Estimates, from a fitted model

For each compound: ML-estimated melting point [K]; ML-estimated bulk modulus [GPa]; ML-estimated total thermal conductivity [W/(cm K)]; ML-estimated volume per atom [Å³ per atom]; ML-estimated Vickers hardness H_V [GPa]
Ga2Cr3O12: 973 41 0.044 13.84 5.7
Sr3Lu2O6: 2283 110 0.021 15.74 6.4
Sn2SbO2Cl3 (Cmcm, orthorhombic): 667 25 0.011 23.5 1.33
La2CuAsSe5: 1295 59 0.008 23.9 2.29
Sr3SiI2: 1394 25 0.008 37.7 1.60
LiSeCO: 614 22 0.025 15.85 1.60
Co0.54Ge0.46O: 1357 80 0.08 12.11 5.9
CaOI: 1302 28 0.026 25.2 2.13
Y3Ga2: 1517 62 0.022 25.9 3.43
TiAg8O6: 1140 90 0.009 14.71 2.13
VSeCl3: 501 14 0.011 24.4 1.12
Sb9Rh2: 1006 80 0.037 25.1 3.87
Eu2Rh3Ge5: 1497 110 0.048 18.49 4.88
Cs2MnI4: 776 11 0.0058 47.3 0.463
Na2TeBr6: 737 16 0.0050 32.0 0.66
FeNi5: 1613 180 1.1 11.08 1.41
Cr3Ga5O12: 2136 210 0.065 10.03 15.2
ferric selenide (Fe2Se3): 1050 34 0.030 18.20 1.77
Ge4C (R-3m, rhombohedral): 1050 100 0.15 18.03 9.1
Hf4Ga3: 1871 130 0.12 18.98 7.3
barium perrhenate (BaRe2O8): 964 30 0.018 16.40 2.82
YNiB4: 2095 190 0.27 9.85 21.5
Sr4HMo2N7 (P2/c, monoclinic): 1501 71 0.029 16.31 5.2
Co2Br5Cl3: 433 13 0.014 27.3 1.12